Formula, Symmetry, Case, Method, Result
UNF, P4/nmm, (001) surface, ML-r2SCAN+rVV10, tensile surface stress averaged over directions 1.7 N/m
Mn15Ni5Sn4Bi6B2O40, Pnma, -, ML-hybrid DFT (HSE06), predicted least direct gap 2.3 eV